Please note that all values here are machine-learned estimates of the indicated method's results, not actual calculations or measurements. Some random noise has been added.

The complex binding energy for neutral defects (energy cost of separating the pair) for a defect pair of the C interstitial and the Mn interstitial in A-lanthanum oxide, according to ML-estimated HSE06, is 4.6 eV.
For La on Ti's site next to La on Ti's site in rutile TiO2 (P42/mnm), we find the ML-estimated HSE06 binding energy Eb (neutral pair from neutral constituents, positive = bound) to be -0.3 eV.
At the ML-estimated HSE06 level, the binding energy (positive if they attract) (between neutral defects) for a Ru–Fe defect pair (Ru_i–Fe_In) in CuAu-type In0.5Ga0.5As (ordered mixed crystal) is 0.7 eV.
The binding energy (positive if they attract) (between neutral defects) for Br on O's site next to H on O's site in wurtzite BeO (P63mc), according to ML-estimated HSE06, is 4.17 eV.
With ML-estimated HSE06, the binding energy (> 0 is attractive) for neutral defects for C on W's site next to Si on S's site in 2H-WS2 (P63/mmc) is 2.7 eV.
ML-estimated HSE06 E$_b$ (positive = bound) for neutral pair from neutral constituents for a vacancy of Y next to interstitial Ru in cubic Y2O3 (Ia-3): 9.1 eV.
For interstitial C next to interstitial Zn in zinc-blende InP (F-43m), the binding energy (positive if they attract) (between neutral defects) expected from ML-estimated HSE06 is 1.92 eV.
ML-estimated HSE06 E_bind for neutral defects (isolated defects minus complex) for a Cr substitutional on Si next to a Cu interstitial in zircon-type ZrSiO4: 4.65 eV.
[ML-estimated HSE06] The binding energy E_b (neutral defects, positive = bound) for the Br-S pair (Br_N–Sᵢ) in h-BN (P6₃/mmc) is 7.0 eV.
Based on ML-estimated HSE06, the E_b (isolated defects minus complex) for neutral defects for the P-Cu pair (P_O–Cuᵢ) in bixbyite indium oxide is estimated at about 1.6 eV.
The ML-estimated HSE06 value of the complex binding energy (> 0 is attractive) for neutral pair from neutral constituents for a nickel–oxygen defect pair (Niᵢ–O(Te)) in zinc telluride (F4̄3m) is about 0.51 eV.
The ML-estimated HSE06 binding energy E_b for neutral pair from neutral constituents (energy released on pairing) for a nearest-neighbor Cl_Te–Zn_i pair in zinc telluride (ZnTe) is 0.67 eV.
